Estimates, from a fitted model

# ML-estimated volume per atom [Å³ per atom]
NaAlS₃Cl₄O₆: 20.3
Rb₂Ga₂Si₃Se₁₀: 28.1
BaGa₂Sb₂O₇: 17.58
CsDyMo₂O₈: 17.59
SeS₂N₄Cl₂O₈F₂: 16.59
Te₈H₅Cl: 23.6
Ge₂.₄Sn₀.₆Ir: 18.21
Au₅InP: 17.82
Rb₃BaLiC₅O₇: 16.19
K₂RuO₃: 16.46
Ni₀.₉Pd₀.₁: 11.33
Tl₂.₄Li₀.₆B₃S₁₀: 21.3
BaLaAlO4: 14.99
KAs2HCl12: 26.5
Na₂Sc₂B₂TeO₁₀ (P2₁/c): 11.16
K2Cd3(SnS4)2: 27.0
LiNd0.01Al0.19Ni0.3Co0.5O2: 8.28
Ca₃.₈₄Sr₀.₁₆PtO₆: 12.88
Zn₂PtN₂: 11.88
SrSbAgO₃: 17.27
NaBa₃Pt₂O₉: 14.81
InCo₂Se: 15.88
ZnH6N2O7: 9.57
SrSi₂Ni₂: 16.91
NaH₃C₃I₃BrO₃: 21.2
CaN₃H₅O₈: 10.87
TlZnPdF5: 15.41
Ti₂Ag₂P₂O₁₁: 11.99
K₂CoMo₂O₈: 16.62